NiSi₂/4H-SiC(000-1) stack by ML-r2SCAN => energy per unit interface area 1.54 J/m²
VNi₂/AlSb(110) stack by ML-r2SCAN => energy per unit interface area 0.65 J/m²
LaCu₂/6H-SiC(0001) stack by ML-r2SCAN => energy per unit interface area 1.25 J/m²
VAu2 on GaN(10-10) by ML-r2SCAN => energy per unit interface area 1.17 J/m²
TaIr3 on Ga2AsSb(001) by ML-r2SCAN => energy per unit interface area 1.23 J/m²
Ta₃B₄/GaSb(001) stack by ML-r2SCAN => energy per unit interface area 1.66 J/m²
Pt₃Si/InGaAs₂(001) stack by ML-r2SCAN => energy per unit interface area 0.51 J/m²
Zr₂Rh/ZnTe(110) stack by ML-r2SCAN => energy per unit interface area 0.21 J/m²